These calculated values have been blurred a little, so none is exact

cubic Y2O3 [Ia-3], interstitial H next to interstitial H / approximate HSE06 / stabilization energy of the pair in H_i(+1) + H_i(+1) → H_i–H_i(+2) -0.49 eV
wurtzite GaN [P63mc], O on N's site next to a vacancy of N / approximate HSE06 / (+2/+1) level measured from the valence band maximum 2.19 eV
bixbyite In2O3, substitutional Ga on the In sublattice diffusing with a In vacancy carrying total charge -3 / approximate r2SCAN / migration energy (in all three dimensions) 1.42 eV
diamond cubic Si, interstitial Ni beside Zn replacing a Si atom / approximate HSE06 (remark: at or just beyond a band edge in HSE06) / location of ε(+1/0) above the valence band edge 0.39 eV
monoclinic HfO2, S_O substitution / approximate HSE06 (remark: the host may rearrange around S_O(+6); S_O(+6) may not be converged) / transition level above valence band (+6/+4) 1.29 eV
cubic diamond (C), C monovacancy as a nearest neighbour of the O_C substitutional defect / approximate HSE06 / transition level for 0/-1 relative to the VBM 2.69 eV
bcc Ta, Mg_Ta-V_Ta pair / approximate r2SCAN / migration barrier (in all three dimensions) 1.13 eV
alpha-quartz SiO2 [P3221], O monovacancy with a single C atom replacing Si as its nearest neighbour / approximate HSE06 (remark: C_Si–v_O(+2) may not be converged; C_Si–v_O(0) may not be converged; C_Si–v_O(0) has rearranged away from the named sites) / (+2/0) level measured from the valence band maximum 4.03 eV
4H-SiC, one O atom in place of a host C atom and substitutional N on the C site on neighbouring sites / approximate HSE06 / pair binding energy at total charge +1 0.28 eV
AlAs [F-43m], K_i carrying total charge +1, zinc-blende / approximate r2SCAN / migration barrier (in all three dimensions) 0.49 eV
zinc-blende ZnTe, vacant Zn site next to a vacancy on the Zn site / approximate HSE06 (remark: the host may rearrange around v_Zn–v_Zn(0); v_Zn–v_Zn can rearrange into a lower defect) / Fermi-level-dependent binding energy at the valence band's top 0.95 eV
baddeleyite (ZrO2), Mg substituting for Zr paired with substitutional Sc on the Zr sublattice / approximate HSE06 (remark: the host may rearrange around Mg_Zr–Sc_Zr(0)) / 0/-1 charge-state transition energy above the VBM 1.14 eV